Sn3Rb2S6 [C2/c] by ML-r²SCAN+SOC => magnitude of the valence-band spin splitting 0.00 meV
Rb2Na2In2PH7 [P-1] by ML-r2SCAN => highest LO phonon frequency at Γ 1620 cm^-1
K2WTeO7 [Ama2] by ML-r2SCAN => highest LO phonon frequency at Γ 945 cm^-1
NiMgTeO6 [P-31c] by ML-r²SCAN+U => elastic modulus (E) 204 GPa
SnIn3 [C2/c] by ML-r2SCAN => cohesive energy 2.55 eV atom⁻¹
Mn3Al4Ni2CO17 [R3] by ML-r²SCAN+U => elastic modulus (E) 293 GPa
cubic BaF2(110) grown on cubic BAs(110) by ML-r²SCAN+rVV10 => dipole-induced potential shift at the interface -0.23 eV
AlTi3 [I4/mmm] by ML-r2SCAN => daylight transmittance of a 10 nm film 19.5 %
AlSn4Bi [C2/m] by ML-r2SCAN => ε2^inter(5 eV) 3.17
AgTi3 [Imm2] by ML-r2SCAN => cohesive energy 4.14 eV atom⁻¹
AgCrTe12Se10 [Pmma] by ML-r²SCAN+rVV10 => hyperbolic window width 0.139 eV
Sc2Ti2Be2N [I4/mmm] by ML-r2SCAN => B/G 1.52